Machine-learning estimates, not calculations

compound	theory	remark	work of separation [J/m^2]
BaZnO2(01-12) (P3_121) with an InP(110) (F-43m) overlayer	estimated r2SCAN+rVV10	-	1.28
Ag(111)/La2SiO5(100)	estimated r2SCAN+rVV10	this method failed a lab check: a work of adhesion's change between two substrates	0.75
La(111) (Fm-3m) with a Pt2Si3(0001) (P6_3/mmc) overlayer	estimated r2SCAN+rVV10	-	3.61
MgMoN2(10-12) (P6_3/mmc) with a BaTiO3(11-20) (R3m) overlayer	estimated r2SCAN+rVV10	-	1.1
TlInS2(0001) (P6_3/mmc) with a CsN3(100) (I4/mcm) overlayer	estimated r2SCAN+rVV10	-	0.26
BaZrO3(110) (Pm-3m) with an YSb(100) (Fm-3m) overlayer	estimated r2SCAN+rVV10	this method failed a lab check: work of separation	1.39
FeSi(100) (P2_13) with a Ba2PbO4(001) (I4/mmm) overlayer	estimated r2SCAN+rVV10	-	2.41
W5Si3(101) (I4/mcm) with a K(110) (Im-3m) overlayer	estimated r2SCAN+rVV10	-	1.14
YNi2(111) (Fd-3m) with a MoO2(101) (P4_2/mnm) overlayer	estimated r2SCAN+rVV10	-	3.33
ZrSi2(010) (Cmcm) with an Y2C3(100) (I-43d) overlayer	estimated r2SCAN+rVV10	-	2.64
Pm-3m ZrIr3(111) on Fm-3m SrTe(100)	estimated r2SCAN+rVV10	this method failed a lab check: work of separation	1.47
AlB2(0001) (P6/mmm) with a CrO2(101) (P4_2/mnm) overlayer	estimated r2SCAN+rVV10	-	3.46